Surrogate-model predictions for possibly hypothetical materials (not calculations).

[ML-r2SCAN+rVV10 with HSE06 band edges] Cd7MgSe8 (F-43m, no. 216), Cd-site vacancy (remark: further charges may be stable): (+1/0) CTL above the VBM = 0.30 eV
[ML-r²SCAN] Al3CuLa3(111) (C2/m, no. 12): workfunction = 2.83 eV
[ML-r²SCAN] ZnPtS2O8 (C2/m, no. 12): heat of formation = -1.21 eV per atom
[ML-r²SCAN] Al2Ag2YCa (P-3m1, no. 164): predicted band gap E_g = 0.00 eV
[ML-r2SCAN+rVV10] Sr2Mg8AlSiMo (I4/mmm, no. 139): predicted band gap E_g = 0.00 eV
[ML-HSE06] Fe2Rb4O5 (C2/c, no. 15): optical permittivity ε_opt = 3.04
[ML-r²SCAN] TaPaHo2O8 (Amm2, no. 38), for T = 300 K: isotopically pure lattice thermal conductivity = 5.6 W/(m·K)
[ML-r²SCAN] CoY8B7S24(104) (P-1, no. 2): ionization energy = 5.89 eV
[ML-HSE06 + spin-orbit coupling] In0.0625Al0.5625Ga0.375As/InxAl1−xAs (x = 0.1875) interface (substrate: In0.6875Al0.3125As(001)) (remark: this method failed a lab check): valence band lineup (In0.0625Al0.5625Ga0.375As measured from In0.1875Al0.8125As) = 0.20 eV
[ML-r2SCANh] K5O2Br3 (C2/m, no. 12): static dielectric constant ε_0 = 5.90
[ML-r²SCAN] interface between Bi3Cu and HfO2, with 4.5 interfacial O atoms per nm² (remark: a learned potential made the glass): rigid work of separation = 2.03 J m-2
[ML-r²SCAN] PdCo2 (P4/mmm, no. 123): Drude plasma frequency = 6.61 eV
[ML-r2SCAN+rVV10] Rh2Cr3O12 (R-3, no. 148): heat of formation = -1.50 eV per atom
[ML-r²SCAN] Ni3B on ZnO(000-1): interface energy E_int = 1.73 J m-2
[ML-r2SCAN, quasi-harmonic to first order] ZrSc2N3 (I4/mmm, no. 139): mean linear thermal expansion coefficient at 300 K from r2SCAN = 6.9 ppm/K
[ML-r2SCAN+rVV10 with HSE06 band edges] monolayer GaTe on Ag(110) (remark: this method failed a lab check): electron injection barrier = 0.39 eV
[ML-r²SCAN] La2Ga2Ge2N (I4/mmm): heat of formation = -0.82 eV per atom
[ML-RPBE] Al4Hg(001) (Pmmn, no. 59): DFT (RPBE) adsorption energy for C* = 4.24 eV
[ML-r²SCAN] Ta3Sb on amorphous Al2O3 (remark: a learned potential made the glass; this method failed a lab check): Φ_m,eff = 4.30 eV
[ML-r²SCAN] Ir4HfLa2Ge3 (P-4m2, no. 115): predicted band gap E_g = 0.00 eV
[ML-r2SCAN+rVV10] Ta(110) on ZnGa2O4(001) (spinel structure) (remark: this method failed a lab check): work of separation = 2.22 J m-2
[ML-r²SCAN] a-SiO2/a-HfO2 interface with Mo–Y oxide interlayer (cation ratio 50:50) (remark: a learned potential made the glass; this method failed a lab check; the HfO2 is largely crystalline): shift in threshold voltage = -0.257 V
[ML-r2SCAN+rVV10 with HSE06 band edges] Ag(111) in contact with BeO(10−10): electron injection barrier = 5.25 eV
[ML-r²SCAN] HgLiRbF6 (Cm, no. 8): effective mass of holes = 11.7 mₑ